1. GeSi7O16 (P3121, No. 152): ML-r2SCAN direction-averaged phonon thermal conductivity of the isotopically pure crystal at 300 K from the Boltzmann transport equation with r2SCAN 3.7 W m⁻¹ K⁻¹